Crystal & Symmetry & System & Theory & Remark & Result \\
\hline
amorphous (HfO$_{2}$)$_{0.459}$(Al$_{2}$O$_{3}$)$_{0.176}$(SrO)$_{0.365}$ & - & - & ML-r2SCAN+rVV10 & a learned potential made the glass & density ρ 6.06 g cm⁻³ \\
Hf$_{7}$N$_{3}$Si$_{3}$Ti$_{2}$ & R$\bar{3}$m, rhombohedral & - & ML-r2SCAN & - & shear elastic modulus 104 GPa \\
β-Al1.25Ga0.75O3/β-In0.25Ga1.75O3 on β-Al0.25Ga1.75O3(001) & - & - & an ML model of a dielectric-dependent hybrid + spin-orbit coupling & this method failed a lab check & CBM of β-In$_{0.25}$Ga$_{1.75}$O$_{3}$ relative to β-Al$_{1.25}$Ga$_{0.75}$O$_{3}$ -1.31 eV \\
AsH$_{3}$KNO$_{3}$ & P$\bar{1}$, triclinic & - & ML-r2SCAN & without LO-TO splitting & maximum zone-center phonon frequency (no LO-TO splitting) 3444 1/cm \\
Y3ZnTe2 & Immm & - & ML-r2SCAN+rVV10 & - & ħω_p 2.71 eV \\
AuGaSiO5 & Pnnm & - & ML-r2SCAN & - & clamped-ion permittivity ε$_{∞}$ computed with the r2SCAN functional 3.73 \\
Li2AlIrO4 & C2/m & - & ML-r2SCAN & - & predicted bandgap energy 2.48 eV \\
intermetallic ScPd$_{5}$Al$_{4}$ & Cmmm, orthorhombic & - & ML-r2SCAN & - & room-temperature resistivity 16.2 μΩ cm \\
C$_{6}$Ga$_{2}$Mg$_{4}$Ta$_{3}$V$_{6}$ & C2/m, monoclinic & (001) surface & an ML model of the study of adsorption in HSE06 (starting from r2SCAN's structures) & - & O adsorption energy (HSE06) -0.94 eV \\
intermetallic AlSn$_{2}$Pt$_{15}$Pb$_{2}$ & P4/mmm, tetragonal & - & ML-PBEsol & - & room-temperature resistivity 48 μΩ cm \\
SrPd2Al9 & P6/mmm & - & ML-r2SCAN & - & predicted bandgap energy 0.00 eV \\
Mn$_{12}$Ge$_{5}$ (manganese germanide) & R32, rhombohedral & (10$\bar{1}$1) surface & ML-r2SCAN & - & surface energy per unit area 1.31 J m-2 \\
P4/mmm TaRu(101) on I4/mmm Ba3In2O6(001), fit 2 & - & - & ML-r2SCAN+rVV10 with HSE06 band edges & this method failed a lab check & n-type barrier height -0.38 eV \\
PtWO$_{4}$ (platinum tungsten oxide) & Cmmm, orthorhombic & - & ML-r2SCAN+U & without LO-TO splitting & maximum zone-center phonon frequency (no LO-TO splitting) 811 1/cm \\
RuGa$_{2}$(001) [Fddd]/CaMg$_{2}$N$_{2}$(0001) [P$\bar{3}$m1] & - & - & ML-r2SCAN+rVV10 with HSE06 band edges & - & VBM of RuGa$_{2}$ relative to CaMg$_{2}$N$_{2}$ 1.34 eV \\
C$_{10}$H$_{12}$O$_{4}$ & P2$_{1}$/c, monoclinic & substitutional Th on the H site & ML-r2SCAN with HSE06 band edges & further charges may be stable & (−/0) charge transition level above the VBM 3.76 eV \\